Surrogate-model predictions

## copper (111)/scheelite-type YLF (112)
ML-predicted r2SCAN+rVV10 results
remark: this method failed a lab check: a work of adhesion's change between two substrates
work of separation (WoS): 0.4 J m-2